Learned estimates of DFT results for possibly hypothetical materials (not calculations)

(1 0 -1) ScHf2C3 surface (space group P1)
functional: ML-BEEF-vdW, on RPBE's structures
adsorption energy ΔE_H calculated with the BEEF-vdW functional: -1.2 eV

interface between MoCd and Al2O3
functional: ML-r²SCAN
remark: a learned potential made the glass; this method failed a lab check
effective work function of the metal on the dielectric: 3.9 eV

InAl4Sb5 (space group Imm2), yttrium on the aluminum site
functional: ML-DD-RSH-CAM
remark: further charges may be stable
ε(0/+1) − Ev: 0.0 eV

Sm2AlS (space group Cmcm)
functional: ML-r²SCAN
bulk modulus: 75 GPa

Mg3Cr2Pd18 (space group Fd-3m), single Pd ↔ Mg site swap, charge: 0
functional: ML-r²SCAN
formation energy of a close antisite pair: 0.4 eV

amorphous Ga2O3-In2O3-WO3-ZnO (26 mol% WO3, 23.7 mol% In2O3 and 21.4 mol% ZnO, balance Ga2O3)
functional: ML-r²SCAN
remark: a learned potential made the glass
static dielectric constant: 14

Ba2MgCl6 (space group Pnnm)
functional: ML-HSE06
electronic dielectric constant: 2.9

MnSb4Se7 (space group C2/m)
functional: ML-r2SCAN+rVV10
electron effective mass m*: 0.20 m0

BaMgCu6Se4S2 (space group P-1), Se vacancy, in the growth that favours it most
functional: ML-r2SCAN with HSE06 band edges
remark: further charges may be stable
midgap formation energy: 1.9 eV

Sr2Ga5Ni12Au5 (space group Immm)
functional: ML-r²SCAN
formation energy: -0.3 eV atom⁻¹

amorphous Si92C8 at 2.364 g/cm³
functional: ML-r2SCAN+rVV10
remark: a learned potential made the glass
formation energy per atom: 0.3 eV atom⁻¹

amorphous Se39Sb26Ge18Te17
functional: ML-r2SCAN with HSE06's shift
remark: a learned potential made the glass; this method failed a lab check
predicted E_Tauc: 0.9 eV

Be4B/4H-SiC (0001) interface
functional: ML-r2SCAN with HSE06 band edges
remark: this method failed a lab check
φBn: 0.9 eV

Mn2LuTaO6 (space group P21/c), Mn on Lu's site
functional: ML-HSE06
remark: further charges may be stable
ε(0/+1) − Ev: 0.8 eV

(1 1 1) Hf3MoN6 surface (space group Ia-3)
functional: ML-RPBE
RPBE-calculated carbon adsorption energy ΔE_C*: 3.2 eV

LaSi2/GaN (0001) interface
functional: ML-r²SCAN
interface energy E_int: 0.7 J/m^2

(10-14) FeTmO3 surface (space group R32)
functional: ML-r²SCAN
remark: 4f levels left out
ionization potential (IP): 5.5 eV

Au2Zn (space group Pnma)
functional: ML-r2SCAN, quasi-harmonic to first order
average linear CTE at room temperature (r2SCAN): 20 ppm/K

Rb3Be2AsSe2 (space group C2/m)
functional: ML-HSEsol
predicted energy band gap: 2.5 eV

Sr2MgAsSb (space group Cmc2_1)
functional: ML-r2SCAN+rVV10
predicted energy band gap: 1.3 eV

amorphous Al51Si34Y15 oxynitride with 20% N
functional: ML-HSE06
remark: a learned potential made the glass
predicted band gap including tail states: 4.5 eV

TiS3 (10-1) [P2_1/m]/RuSe2 (100) [Pa-3] interface
functional: ML-r2SCAN+rVV10 with HSE06 band edges
hole barrier from TiS3 into RuSe2: 0.7 eV

Sb (01-12) contact to ML GaTe
functional: ML-r2SCAN+rVV10 with HSE06 band edges
remark: this method failed a lab check
φBn: 0.6 eV

MoO(SeO4) (space group Imm2)
functional: ML-r2SCAN+U
remark: without LO-TO splitting
highest-frequency Γ mode without LO–TO splitting: 986 cm⁻¹

Sc7OsI12 (space group R-3)
functional: ML-r2SCAN+rVV10
hole effective mass mh*: 3 m0

amorphous Ge0.6S0.4
functional: ML-r2SCAN+rVV10
remark: a learned potential made the glass
dens.: 4.0 g/cm^3

(1 0 0) OsSiTe surface (space group P2_1/c)
functional: ML-r2SCAN+rVV10
surface formation energy: 1.3 J/m^2

AgCuHgGeS4 (space group I-4), lithium on the mercury site
functional: ML-HSE06
remark: further charges may be stable
ε(-1/0) − Ev: 0.0 eV

Mn2VPO9 (space group Pnma)
functional: ML-r2SCAN+U and HSE06
electronic dielectric constant: 4.3

Ag2CdSnTe3S (space group Cm), hydrogen at an interstitial site
functional: an ML model of the study of a defect (r2SCAN+rVV10, against HSE06's band edges)
remark: further charges may be stable
defect formation energy at mid-gap under the most favorable growth conditions: 1.3 eV

LaIrZnAl (space group R3m), (11-23) surface
functional: ML-r²SCAN
vacuum work function: 3.5 eV

Y2AuTe (space group Cmcm), (110) surface
functional: ML-r²SCAN
vacuum work function: 3.4 eV